Estimated by a model fitted to DFT

surrogate HSE06 gives a silicon interstitial beside a fluorine atom occupying a silicon site in 4H-SiC (P63mc) an energy released by the reaction F_Si(-1) + Si_i(0) → F_Si–Si_i(-1) of 6.06 eV.
estimated HSE06 gives the Li_i defect in the first coordination shell of N at an interstitial site in m-HfO2 a charge-conserving binding energy for Li_i(+1) + N_i(+2) → Li_i–N_i(+3) of -0.17 eV.